## Hg$_{2}$MoSe$_{4}$ (C2/c, #15)
ML-HSE results
electronic permittivity: 10.8